{"compound": "YP2N", "space_group": "R-3m", "method": "ML-DFT (r2SCAN)", "Young's modulus [GPa]": 114}
{"compound": "intermetallic CsCuHfNi3", "space_group": "P21/m", "method": "ML-hybrid DFT (HSE06)", "net moment [μB per atom]": 0.000}
{"compound": "Nd2Zn", "space_group": "C2/m", "method": "ML-DFT (r2SCAN)", "resistivity times mean free path along worst axis [×10⁻¹⁶ Ω m²]": 33.9}
{"compound": "MgTiN2 (magnesium titanium nitride)", "space_group": "R-3m", "method": "ML-DFT (r2SCAN)", "hole mass (along c) [m_e]": 1.47}
{"compound": "intermetallic Ca6Rh5Pt", "space_group": "Immm", "method": "ML-DFT (r2SCAN)", "transverse sound speed [km/s]": 2.23}
{"compound": "intermetallic Ho2Ir2Zn", "space_group": "Immm", "method": "ML-DFT (r2SCAN)", "states at Fermi level [per eV per atom]": 0.493}
{"compound": "K3Rb3Pa2Cl12", "space_group": "P21/c", "method": "ML-r²SCAN+rVV10", "predicted band gap with spin-orbit coupling [eV]": 0.41}
{"compound": "RbAg2IBr2", "space_group": "P21/m", "method": "ML-r²SCAN+rVV10", "vibrational free energy (200 K) [meV/atom]": -39.0}